Surrogate-model predictions

ML-predicted HSE06 predicts that vacancy-mediated As_O (V_O partner) [+3] in polar orthorhombic HfO2 has an activation energy for migration of 1.91 eV. ML-predicted HSE06 predicts that the first-neighbour pair formed by the C_i defect and Na on the Si sublattice in 4H-SiC has a binding energy (positive if they attract) (Na_Si(-1) + C_i(+1) → Na_Si–C_i(0)) of 3.22 eV. ML-predicted r2SCAN predicts that Al in interstitial configuration, q = +3 in monoclinic ZrO2 has a migration barrier of 2.24 eV.